Estimated by a model fitted to DFT

Calculations on a nearest-neighbor P(O)–Mn(Ga) pair in beta-Ga2O3 with estimated HSE06 hybrid DFT yield a binding energy of the complex for EF at the CBM (> 0 is attractive) of -0.51 eV.